ML-r2SCAN+rVV10 predicts that CdSe (cadmium selenide) (F-43m) has an α_V/3 at room temperature of 3 ppm/°C.
ML-r2SCAN predicts that CrAlP (Pnma) has an α_V/3 at room temperature of 10 ppm/°C.
ML-r2SCAN, quasi-harmonic to first order predicts that Gd2NMg (P6_3/mmc) has an average linear CTE at room temperature (r2SCAN) of 12 ppm/°C.
ML-r2SCAN, quasi-harmonic to first order predicts that Y2ZnSi (Amm2) has an average linear CTE at room temperature (r2SCAN) of 11 ppm/°C.